Surrogate-model predictions

cubic TbHg(111)/cubic MgS(100) junction / surrogate r2SCAN+rVV10 (remark: this method failed a lab check: work of separation) / work of separation: 1.01 J m⁻²
R-3c Ni3C(10-14) on I4/mcm W2B(101) / surrogate r2SCAN+rVV10 / work of separation: 5.73 J m⁻²